A fitted model's guesses for known or invented materials:

ML-DFT (r2SCAN) run on (101)-oriented RhCoGe4 surface (P4/mmm, no. 123) finished: work function φ = 4.67 eV
an ML model of the study of adsorption in HSE06 (starting from r2SCAN+rVV10's structures) run on (100)-oriented ScTa2C surface (Cmmm, no. 65) finished: E_ads of CO (HSE06) = -3.41 eV
an ML model of the study of adsorption in HSE06+D4 (starting from r2SCAN's structures) run on (0001)-oriented Nb4CuC2 surface (P6_3/mmc, no. 194) finished: ΔE_O* (HSE06+D4) = -2.79 eV
ML-DFT (r2SCAN) run on (101)-oriented KCaAsO4 surface (Pnma, no. 62), from the bulk band edges finished: valence band maximum below the vacuum level = 5.54 eV